Machine-learning estimates, not calculations

At the ML-r2SCAN+rVV10 level, a film of CaAg(001) on Co₂AlSi₂(0001) shows a work of separation per unit area of 2.3 J m⁻².